At the ML-DFT (r2SCAN) level, Ir2Au3Y4 in P2/m shows an average interband ε₂ between 800 and 2500 nm of 37.
At the ML-DFT (r2SCAN) level, Al2WV in P4/mmm shows an average interband ε₂ between 800 and 2500 nm of 40.
According to ML-DFT (r2SCAN), Cu2Mg3Ba in P6/mmm has an average interband ε₂ between 800 and 2500 nm of 44.
At the ML-DFT (r2SCAN) level, Co2LaB2 in I4/mmm shows an average interband ε₂ between 800 and 2500 nm of 22.
According to ML-DFT (r2SCAN), PdPt5La2 in Cm has an average interband ε₂ between 800 and 2500 nm of 34.
At the ML-DFT (r2SCAN) level, Zn3Sn2Zr in P6/mmm shows an average interband ε₂ between 800 and 2500 nm of 42.
According to ML-DFT (r2SCAN), Ir2Y3Se in Immm has an average interband ε₂ between 800 and 2500 nm of 18.
At the ML-DFT (r2SCAN) level, SrMg4InSi3Ni2 in P6/mmm shows an average interband ε₂ between 800 and 2500 nm of 21.
According to ML-DFT (r2SCAN), SrPdGa3 in I4mm has an average interband ε₂ between 800 and 2500 nm of 36.
At the ML-DFT (r2SCAN) level, Al6Te2S in C2/m shows an average interband ε₂ between 800 and 2500 nm of 30.
According to ML-DFT (r2SCAN), VSi in P212121 has an average interband ε₂ between 800 and 2500 nm of 40.
At the ML-DFT (r2SCAN) level, scandium monophosphide (ScP) in R3m shows an average interband ε₂ between 800 and 2500 nm of 10.
At the ML-DFT (r2SCAN) level, GaSc6N6 in P4/nmm shows an average interband ε₂ between 800 and 2500 nm of 8.
According to ML-DFT (r2SCAN), Au4Pd3 in R-3m has an average interband ε₂ between 800 and 2500 nm of 31.
At the ML-DFT (r2SCAN) level, Al6Au2Rh in P-62m shows an average interband ε₂ between 800 and 2500 nm of 38.
According to ML-DFT (r2SCAN), Y8Si9Sn4P3Pt16 in R3m has an average interband ε₂ between 800 and 2500 nm of 24.